Estimated by a model fitted to DFT

estimated r²SCAN+rVV10 run on Pmmn RuB2(001) on R-3c Ga2O3(01-12) (remark: this method failed a lab check: work of separation) finished: work of separation = 1.7 J/m^2
estimated r²SCAN+rVV10 run on tetragonal CuInSe2 (110) with a tetragonal HfSiS (001) overlayer (remark: this method failed a lab check: work of separation) finished: work of separation = 0.3 J/m^2
estimated r²SCAN+rVV10 run on cubic InAs (110) with a cubic LuNiSb (110) overlayer finished: work of separation = 2 J/m^2
estimated r²SCAN+rVV10 run on orthorhombic ScSi (001) with a cubic Ag (100) overlayer finished: work of separation = 1.8 J/m^2